Predictions of a model fitted to DFT (not first-principles results).

AlCu₂BSe₄ [No. 82] / ML-r2SCAN meta-GGA / longitudinal d_max 0.9 pC/N